These calculated values have been blurred a little, so none is exact.

With exchange and correlation described by approximate DFT (r2SCAN), the binding energy of the complex (energy released on pairing) for (S_N-Y_Al)^× formed from S_N^× + Y_Al^× for a S–Y defect pair (SN–YAl) in AlN is about -0.06 eV.
Q: What is the approximate hybrid DFT (HSE06) binding energy of the complex (energy released on pairing) for (Ga_Si-V_C)′ formed from Ga_Si′ + V_C^× for Ga on Si's site next to a vacancy of C in 4H-SiC (P63mc)? A: about 0.40 eV.
For the binding energy of the complex (energy released on pairing) for (C_Al-Si_Al)′′ formed from C_Al′′′ + Si_Al^• of C on Al's site next to Si on Al's site in α-Al2O3 (R-3c) (remark: C_Al–Si_Al(-2) has rearranged away from the named sites; the host may rearrange around C_Al–Si_Al(-2); the host may rearrange around C_Al(-3)), approximate DFT (r2SCAN) yields 1.8 eV.
[approximate hybrid DFT (HSE06)] The binding energy of the complex (energy released on pairing) for Fermi level at the conduction band minimum for an O–Si defect pair (OC–SiC) in 4H-SiC is about 1.52 eV.
In this work, the binding energy of the complex (energy released on pairing) for (Ca_Zr-Ta_Zr)′ formed from Ca_Zr′′ + Ta_Zr^• for a Ca–Ta defect pair (CaZr–TaZr) in monoclinic ZrO2 (P21/c) at the approximate hybrid DFT (HSE06) level is about 0.93 eV.
Within the approximate PBE0 approximation, the binding energy of the complex (energy released on pairing) for (Zr_Hf-Zr_Hf)^× formed from Zr_Hf^× + Zr_Hf^× for a Zr–Zr defect pair (ZrHf–ZrHf) in ferroelectric orthorhombic HfO2 takes the value 0.1 eV.
Within approximate DFT (r2SCAN), the binding energy of the complex (energy released on pairing) for (Hf_Al-Zr_Al)^•• formed from Hf_Al^• + Zr_Al^• for Hf on Al's site next to Zr on Al's site in wurtzite AlN (P63mc) comes to -1.09 eV.
What does approximate PBE0 give for the binding energy of the complex (energy released on pairing) for (V_O-V_O)^•• formed from V_O^• + V_O^• of an oxygen divacancy (VO–VO) in monoclinic HfO2 (P21/c)? -0.2 eV.
The predicted binding energy of the complex (energy released on pairing) for (Ge_Ga-Li_Ga)′ formed from Ge_Ga^• + Li_Ga′′ for Ge on Ga's site next to Li on Ga's site in wurtzite GaN (P63mc), using approximate hybrid DFT (HSE06), is 0.85 eV.
Result for an Al–Ba defect pair (AlHf–BaHf) in m-HfO2, approximate PBE0 level, binding energy of the complex (energy released on pairing) for (Al_Hf-Ba_Hf)′′′ formed from Al_Hf′ + Ba_Hf′′: about 0.46 eV.
[approximate hybrid DFT (HSE06)] The binding energy of the complex (energy released on pairing) for Fermi level at the valence band maximum for a Ga–Sb defect pair (GaSn–SbSn) in tetragonal rutile SnO2 is about -0.21 eV.
The predicted binding energy of the complex (energy released on pairing) for (F_i-H_i)^× formed from F_i′ + H_i^• for interstitial F next to interstitial H in wurtzite GaN (P63mc) (remark: F_i–H_i can rearrange into a lower defect; F_i can rearrange into a lower defect), using approximate DFT (r2SCAN), is about 1.40 eV.
Within the approximate DFT (r2SCAN) approximation, the binding energy of the complex (energy released on pairing) for (Ge_Y-V_Y)′′′′ formed from Ge_Y′ + V_Y′′′ for Ge on Y's site next to a vacancy of Y in cubic Y2O3 (Ia-3) (remark: Ge_Y–v_Y(-4) may not be converged) takes the value about -0.20 eV.
The value we adopt for the approximate hybrid DFT (HSE06) binding energy of the complex (energy released on pairing) for Fermi level at the conduction band minimum of a Se–vacancy defect pair (SeP–VP) in InP (remark: the host may rearrange around Se_P–v_P(0)) is about 0.44 eV.
